Machine-learning estimates, not calculations

| formula | case | method | remark | result |
|---|---|---|---|---|
| monoclinic HfO2 | B_Hf-Y_Hf complex | ML-predicted HSE06 | shallow levels aren't counted | ε(+1/0) referenced to the valence band edge 0.51 eV |
| 4H-SiC | nearest-neighbour pair of a single Ag atom replacing Si and Al occupying one C site | ML-estimated HSE06 | - | reaction energy gain for Ag_Si(0) + Al_C(+2) → Ag_Si–Al_C(+2) 2.37 eV |
| wurtzite BeO | F_O-Lu_Be pair | ML-estimated HSE06 | - | binding energy (positive if they attract) (F_O(-3) + Lu_Be(-1) → F_O–Lu_Be(-4)) 3.27 eV |
| rhombohedral LaAlO3 | Ge interstitial in charge state +2 | surrogate r2SCAN | - | migration barrier 1.63 eV |